Surrogate-model predictions

ML-estimated HSE06 gives a Be interstitial beside an As_Al substitution in theta-Al2O3 a binding energy (Fermi level at the valence band's top) of -1.87 eV. surrogate HSE06 gives Ge substituting for Si with a single C atom replacing Si as its nearest neighbour in 3C-SiC (F-43m) a binding energy (positive if they attract) (C_Si(0) + Ge_Si(0) → C_Si–Ge_Si(0)) of 0.02 eV. ML-estimated HSE06 gives an O atom occupying a Si site paired with an O interstitial in SiGe, ordered as zinc blende (the real alloy is random) a pair binding energy at total charge +2 of 0.81 eV. ML-HSE06 predicts that the first-neighbour pair formed by As on the Zr sublattice and substitutional As on the Hf site in HfZrO4 (Pc) (an ordered alloy) has a charge-conserving binding energy for As_Hf(-1) + As_Zr(-3) → As_Hf–As_Zr(-4) of 0.25 eV. ML-estimated HSE06 predicts that In on Ge's site next to interstitial C in diamond-cubic Ge has an energy lowering upon pairing, In_Ge(-1) + C_i(0) → In_Ge–C_i(-1) of 0.47 eV. ML-predicted HSE predicts that an interstitial vanadium atom adjacent to a scandium-for-hafnium substitution in polar orthorhombic hafnia (Pca2_1) has an Eb (Sc_Hf (q = -1) + vanadium_i (q = +2) → (Sc_Hf-vanadium_i) (q = +1), energy released on pairing) of 0.71 eV. estimated HSE06 gives a F_N substitution paired with interstitial O in wurtzite GaN a binding energy (positive if they attract) (F_N(+2) + O_i(-2) → F_N–O_i(0)) of 4.31 eV. ML-estimated HSE06 gives the 1NN complex of one S atom in place of a host O atom with one Ta atom in place of a host Zr atom in baddeleyite (ZrO2) a complex binding energy, S_O(0) + Ta_Zr(+1) → S_O–Ta_Zr(+1) of 0.09 eV. ML-estimated HSE06 predicts that the Mg_La-H_i pair in rhombohedral LaAlO3 has a binding energy (positive if they attract) (Mg_La(+1) + H_i(+1) → Mg_La–H_i(+2)) of 0.59 eV. ML-estimated HSE06 predicts that the F interstitial directly beside Sn on the Ga sublattice in ZB GaAs has a fixed-charge binding energy for Sn_Ga(+1) + F_i(-1) → Sn_Ga–F_i(0) of 0.4 eV. estimated HSE06 predicts that B on Mo's site next to interstitial H in bulk 2H-MoS2 has a binding energy of the neutral pair of 2.19 eV. estimated HSE06 predicts that As on N's site next to Cl on N's site in w-AlN has an association energy for As_N(+2) + Cl_N(+2) → As_N–Cl_N(+4) of -1.32 eV. ML-estimated HSE06 gives the Ag_In-Mg_Ga pair in crystalline InGaZnO4, with Ga and Zn ordered in rows a binding energy (positive if they attract) (between neutral defects) of 0.48 eV. ML-predicted HSE06 predicts that S in place of one Si atom next to a Na_i interstitial in diamond cubic Si (Fd-3m) has a binding energy (Fermi level at mid-gap) of 0.35 eV. estimated HSE06 gives the F_i defect directly beside one Mg atom in place of a host Zn atom in wurtzite ZnO a binding energy evaluated at the conduction band's bottom of 0.3 eV. ML-HSE06 gives a complex of a single Li interstitial and the Al_C substitutional defect at nearest-neighbour separation in diamond a binding energy with pair and constituents neutral of 5.63 eV. ML-estimated HSE06 gives an extra Cu atom between lattice sites with a single As atom replacing O as its nearest neighbour in bixbyite In2O3 (Ia-3) an energy released by the reaction As_O(-1) + Cu_i(+1) → As_O–Cu_i(0) of 1.03 eV. estimated HSE06 gives a Ni atom occupying a W site next to a vacant W site in 2H-WS2 (P63/mmc) a binding energy (attraction positive) for Ni_W(-1) + v_W(-1) → Ni_W–v_W(-2) of 0.68 eV. estimated HSE06 predicts that the nearest-neighbour pair of Zr at a site normally held by B and the Co_i defect in cubic BN has a binding energy of the pair in charge state -2 of 1.76 eV. ML-predicted HSE06 predicts that the 1NN complex of the Si vacancy with a single Be interstitial in β-Si3N4 has a binding energy (attraction positive) for v_Si(-1) + Be_i(+2) → v_Si–Be_i(+1) of 3.7 eV.